Calculated results with some random noise added

Calculations on a complex of an Y atom occupying an Al site and a H_i interstitial in α-Al2O3 with approximate HSE06 yield a transition level above valence band (+1/-1) of 5.68 eV.

With approximate HSE06, we obtain for a complex of C on the N site and a vacancy on the O site in orthorhombic Si2N2O a 0/-1 ionization level above the VBM of 1.89 eV.